## AlAs₁₋ₓSbₓ (x = 0.625)/Zn₀.₆₂₅Mg₀.₃₇₅Se₀.₅₆₂₅Te₀.₄₃₇₅ heterojunction, strained to InP (001)
ML-HSE06 + SOC results
remark: this method failed a lab check
valence band offset Ev(AlAs₀.₃₇₅Sb₀.₆₂₅) − Ev(Zn₀.₆₂₅Mg₀.₃₇₅Se₀.₅₆₂₅Te₀.₄₃₇₅): 0.91 eV

## InₓGa₁₋ₓAs (x = 0.0625)/In₀.₈₇₅Ga₀.₁₂₅As₀.₄₃₇₅P₀.₅₆₂₅ heterojunction, strained to GaSb (001)
ML-HSE06 + SOC results
remark: this method failed a lab check
conduction band offset Ec(In₀.₈₇₅Ga₀.₁₂₅As₀.₄₃₇₅P₀.₅₆₂₅) − Ec(In₀.₀₆₂₅Ga₀.₉₃₇₅As): 0.11 eV

## sodium bismuth disulfide (space group #166), (01-18) face
ML-r2SCAN+rVV10 results
ionisation energy: 5.04 eV

## Ag₂SnTeSe₂ (space group #36), F substituting for Te (FTe), in the growth that favours it most
ML-r2SCAN+rVV10 with HSE06 band edges results
remark: further charges may be stable
formation energy for EF in the middle of the band gap: 1.24 eV